Provenance: each value below was estimated by a machine-learned model emulating the named method, and none was calculated or measured. Some random noise has been added.

Here the pairwise binding energy for an added Nb atom on top of the layer directly beside a vacant W site in single-layer WSe2 (remark: all defects neutral) is given by estimated HSE06 as about 6.5 eV.
Within estimated HSE06, the binding energy (positive if they attract) (between neutral defects) for interstitial vanadium adjacent to an O monovacancy in corundum (aluminum oxide) comes to 3.9 eV.
In this work, the binding energy of the complex (energy released on pairing) for neutral pair from neutral constituents for the complex formed by the Cl interstitial and the W interstitial in diamond (carbon) at the estimated HSE06 level is 5.4 eV.
The estimated HSE06 functional places the binding energy (positive if they attract) (between neutral defects) for a complex of a Si atom occupying a Ga lattice site and interstitial Zr in GaAs at about 0.0 eV.
The short answer is that the estimated HSE06 E_b for neutral defects (energy released on pairing) for the Li_Ti–N_O center in rutile (titanium dioxide) is 1.2 eV.
For the binding energy (positive if they attract) (between neutral defects) of a pair made of a Se-on-O substitution and a Zr vacancy defect in zircon (ZrSiO4), estimated HSE06 yields 7.1 eV.
For a cobalt interstitial neighboring sodium replacing lanthanum in A-La2O3, the estimated HSE06 binding energy (positive if they attract) (between neutral defects) is about 5.2 eV.
Q: What is the estimated HSE06 pair binding energy (neutral charge states, negative if unbound) for the Zr_Mo substitutional defect and As occupying one Se site in adjacent positions in the single-layer MoSe2 lattice? A: 1.0 eV.
In the estimated HSE06 description of the bismuth-tungsten pair (Bi_F–W_Ca) in fluorite calcium difluoride, the complex binding energy (positive means attraction) for neutral pair from neutral constituents is 6.3 eV.
Our estimated HSE06 estimate of the E_b (positive if bound) for neutral pair from neutral constituents for a Hf_W-Zr_W pair in tungstenite (WS₂) (P6₃/mmc, hexagonal) is about 0.37 eV.
If estimated HSE06 is used for the Pd-Li pair (Pd_{Hf}–Li_{i}) in m-hafnium dioxide, the resulting E_bind (isolated defects minus complex) for neutral pair from neutral constituents is about 5.6 eV.
Result for a defect pair of copper substituting for aluminum and nitrogen substituting for oxygen (CuAl–NO) in theta-Al2O3, estimated HSE06 level, Eb (neutral pair from neutral constituents, positive = bound): 1.4 eV.
Next is a pair made of a Mn interstitial and a vanadium substitutional on Ca in fluorite calcium difluoride, where estimated HSE06 puts the binding energy (positive if they attract) (between neutral defects) at 4.0 eV.
Estimated HSE06 predicts the binding energy of the complex for neutral pair from neutral constituents (energy cost of separating the pair) for the Feᵢ-Coᵢ associate in IGZO (InGaZnO₄) (P2/m, ordered arrangement of the alloy atoms) to be about -0.04 eV.
With the estimated HSE06 functional, the E_bind (positive means attraction) for neutral defects for interstitial Mn next to interstitial Ni in β-Ga2O3 (C2/m) works out to 1.21 eV.
